Rough figures, taken from calculations and perturbed at random

monoclinic HfO2, S on O's site next to Zr on Hf's site; approximate HSE06; reaction energy gain for S_O(+4) + Zr_Hf(0) → S_O–Zr_Hf(+4) -0.17 eV
GaN (P63mc), Ni on interstitial sites with charge 0, wurtzite; approximate HSE06; migration barrier (within the (0 0 1) plane) 0.51 eV
Hf0.5Zr0.5O2 in hafnia's polar orthorhombic form, with Hf and Zr in alternate (001) planes, H interstitial and Ta substituting for Hf side by side; approximate HSE06; complex binding energy for total charge -1 0.29 eV
A-type La2O3, Hf on La's site next to Hf on La's site; approximate HSE06; binding energy (positive if they attract) (Hf_La(+1) + Hf_La(+1) → Hf_La–Hf_La(+2)) 0.16 eV